Machine-learning estimates, not calculations

P63/mmc Ti(10-11) on P4/nmm SmSF(001) by ML-predicted r2SCAN+rVV10 (remark: this method failed a lab check: work of separation) -> ideal work of separation 2.79 J m-2
Sb2Se3(100)/CuCrO2(1-102) interface by ML-predicted r2SCAN+rVV10 -> ideal work of separation 0.54 J m-2
Y4C5(110)/Pd2Ge(10-10) interface by ML-predicted r2SCAN+rVV10 -> ideal work of separation 2.78 J m-2
PdCu3(110)/Cs(100) interface by ML-predicted r2SCAN+rVV10 -> ideal work of separation 1.13 J m-2
R-3m PdCoO2(0001) on Pmmn Ag3Sn(001) by ML-predicted r2SCAN+rVV10 -> ideal work of separation 3.31 J m-2
Ca(001) on Nb2C(01−11) (anti-CdI2 structure) by ML-predicted r2SCAN+rVV10 (remark: this method has passed no lab check, and failed one on pairs that react) -> ideal work of separation 1.92 J m-2
Pm-3m PrMg(100) on R-3m SmSI(0001) by ML-predicted r2SCAN+rVV10 (remark: this method failed a lab check: work of separation) -> ideal work of separation 0.78 J m-2
ScNbO4(110)/BaF2(110) interface by ML-predicted r2SCAN+rVV10 -> ideal work of separation 0.82 J m-2
Cu2HgSiS4(010)/MgF2(110) interface by ML-predicted r2SCAN+rVV10 -> ideal work of separation 0.46 J m-2
BaSnO3(110)/LaLuO3(001) interface by ML-predicted r2SCAN+rVV10 -> ideal work of separation 3.02 J m-2
Hf(10-11)/KF(100) interface by ML-predicted r2SCAN+rVV10 (remark: this method failed a lab check: work of separation) -> ideal work of separation 0.63 J m-2
hexagonal C(0001)/Cu3Al(001) interface by ML-predicted r2SCAN+rVV10 -> ideal work of separation 0.42 J m-2